Estimated by a model fitted to DFT

Crystal & Method & Remark & Ideal work of separation [J m⁻²] \\
\hline
C49 ZrSi$_{2}$(021) on a rock-salt PaN(100) substrate & ML-r²SCAN+rVV10 & - & 2.06 \\
TaN(11$\bar{2}$0) (P$\bar{6}$m2) on a cubic Nb$_{3}$Sn(111) substrate & ML-r²SCAN+rVV10 & - & 3.71 \\
I41md TaAs(101) on R-3m B6P(01-12) & ML-r²SCAN+rVV10 & this method failed a lab check: work of separation & 2.67 \\
orthorhombic TiSi(110) on a B1 KI(100) substrate & ML-r²SCAN+rVV10 & this method failed a lab check: work of separation & 0.54 \\
tetragonal Hf$_{3}$Ge$_{2}$(100) on a cubic ZnS(110) substrate & ML-r²SCAN+rVV10 & this method failed a lab check: work of separation & 1.93 \\
hexagonal Tb(0001) on a cubic SrS(100) substrate & ML-r²SCAN+rVV10 & this method failed a lab check: work of separation & 0.8 \\
orthorhombic Ir$_{3}$Si$_{4}$(100) on a trigonal Zr$_{5}$Te$_{6}$(10$\bar{1}$0) substrate & ML-r²SCAN+rVV10 & - & 1.84 \\
cubic ThN(100) on an orthorhombic AlInN$_{2}$(010) [wurtzite (10-10)] substrate & ML-r²SCAN+rVV10 & this method failed a lab check: work of separation & 2.23 \\
orthorhombic ZrGe$_{2}$(010) on a pyrite-type CuS$_{2}$(110) substrate & ML-r²SCAN+rVV10 & - & 2.64 \\
hexagonal Pd$_{2}$Si(10$\bar{1}$0) on a tetragonal CoSn$_{2}$(100) substrate & ML-r²SCAN+rVV10 & - & 2.26 \\
cubic Co$_{2}$MnSi(110) on a cubic CdTe(110) substrate & ML-r²SCAN+rVV10 & this method failed a lab check: work of separation & 1.3 \\
tetragonal Cr$_{5}$B$_{3}$(101) on a cubic SrMnO$_{3}$(100) substrate & ML-r²SCAN+rVV10 & this method failed a lab check: work of separation & 3.87 \\